LuY₂Ga₃O₉ [P6₃cm]
functional: ML-DFT (r2SCAN)
r2SCAN-calculated ε_inf: 3.83

AuV₂O₆ [C2/c]
functional: ML-r²SCAN and HSE06
electronic part of the relative permittivity (εel): 5.14

Ta₇Cu₂₄SbS₁₆O₁₆ [Cmm2]
functional: ML-hybrid DFT (HSE06)
electronic part of the relative permittivity (εel): 5.35

barium metaphosphate [P2₁2₁2₁]
functional: ML-DFT (r2SCAN)
electronic part of the relative permittivity (εel): 2.61

CaBa₇S₈ [P3m1]
functional: ML-hybrid DFT (HSE06)
electronic part of the relative permittivity (εel): 4.24

Ag2TlGaSe4 [C2/c]
functional: ML-DFT (r2SCAN)
r2SCAN-calculated ε_inf: 11.0

AuSiNS [Pbca]
functional: ML-hybrid DFT (HSE06)
electronic part of the relative permittivity (εel): 5.62

Ba₂SrMgSi₂O₈ [P1̄]
functional: ML-DFT (r2SCAN)
r2SCAN-calculated ε_inf: 3.10

C₁₄H₂₁N₃OS [P1̄]
functional: ML-hybrid DFT (HSE06)
electronic part of the relative permittivity (εel): 2.77

RbK₃Na₂I₆ [C2/m]
functional: ML-DFT (r2SCAN)
r2SCAN-calculated ε_inf: 2.89

potassium lutetium sulfide [R3̄m]
functional: ML-r²SCAN and r²SCAN+rVV10
electronic part of the relative permittivity (εel): 4.56

LiTlPbO₄ [Imma]
functional: ML-DFT (r2SCAN)
r2SCAN-calculated ε_inf: 4.89

LaMg₂TaN₄ [Pmn2₁]
functional: ML-DFT (r2SCAN)
electronic part of the relative permittivity (εel): 5.41

calcium monoaluminate [Cmcm]
functional: ML-DFT (r2SCAN)
r2SCAN-calculated ε_inf: 3.31

BeInAlGeN₄ [I4̄]
functional: ML-DFT (r2SCAN)
r2SCAN-calculated ε_inf: 5.30

CsRb₂ReMoO₈ [R3m]
functional: ML-r²SCANh
electronic part of the relative permittivity (εel): 2.51

V₂Y₂₄O₄₁ [P222]
functional: ML-DFT (r2SCAN)
electronic part of the relative permittivity (εel): 4.04

AlAsSe₄ [P4̄2c]
functional: ML-hybrid DFT (HSE06)
electronic part of the relative permittivity (εel): 5.51

Cs2K2As2O7 [P-1]
functional: ML-hybrid DFT (HSE06)
electronic part of the relative permittivity (εel): 2.50

SrLaMgNbO₆ [P1̄]
functional: ML-DFT (r2SCAN)
r2SCAN-calculated ε_inf: 4.37

KEuCl₃ [Pnma]
functional: ML-r²SCAN+rVV10 and HSE06
electronic part of the relative permittivity (εel): 2.63

CdHgTe₂ [Pmc2₁]
functional: ML-hybrid DFT (HSE06)
electronic part of the relative permittivity (εel): 8.7

Ba(OH3)2(SiH4)2 [Pnc2]
functional: ML-hybrid DFT (HSE06)
electronic part of the relative permittivity (εel): 2.50

AuCu₂TaTe₂S₂ [P222]
functional: ML-DFT (r2SCAN)
r2SCAN-calculated ε_inf: 7.39

MgNiSi2O6 [C2/c]
functional: ML-hybrid DFT (HSE06)
electronic part of the relative permittivity (εel): 2.95

Lu₂RuO₅ [Cmc2₁]
functional: ML-hybrid DFT (HSE06)
electronic part of the relative permittivity (εel): 4.53

SrW₂O₇ [P2₁/m]
functional: ML-r²SCANh
electronic part of the relative permittivity (εel): 4.05

Sr₄N₂Te [P1̄]
functional: ML-hybrid DFT (HSE06)
electronic part of the relative permittivity (εel): 5.78

LaAlMo₂CO₇F₄ [Pmn2₁]
functional: ML-hybrid DFT (HSE06)
electronic part of the relative permittivity (εel): 3.16

Sc₂VTe₄ [Cm]
functional: ML-DFT (r2SCAN)
r2SCAN-calculated ε_inf: 12.4

CdZnSi₂P₄ [I4̄]
functional: ML-DFT (r2SCAN)
r2SCAN-calculated ε_inf: 9.5

MgSrSnO₄ [Cmcm]
functional: ML-hybrid DFT (HSE06)
electronic part of the relative permittivity (εel): 3.43